To the reader: each result here is what a machine-learned model estimates the named functional would give, not a calculation or measurement. Some random noise has been added.

For an extra Zn atom between lattice sites where Mo3Ga meets Si(110) (remark: an idealized interface), the segregation energy per dopant atom at the estimated DFT (r2SCAN) level of theory is -1.56 eV.
The table lists the estimated DFT (r2SCAN) minimum segregation energy (interface minus semiconductor interior, at the most favourable site) for an interstitial B atom sitting between the TiSb film and the SiGe(100) surface (remark: an idealized interface) as -3.19 eV.
The value we adopt for the estimated DFT (r2SCAN) segregation energy (energy change on moving the dopant from inside the semiconductor to its most stable interface site) of one Hf atom in an interstitial position at the boundary between Si(100) and a film of a-Y0.6B0.4O1.5 (remark: an idealized interface; a learned potential made the glass) is about -0.94 eV.
If estimated DFT (r2SCAN) is used for an extra Mo atom between lattice sites at an interface site in the Ca/Si(111) stack (remark: an idealized interface), the resulting minimum segregation energy (interface minus semiconductor interior, at the most favourable site) is -1.4 eV.
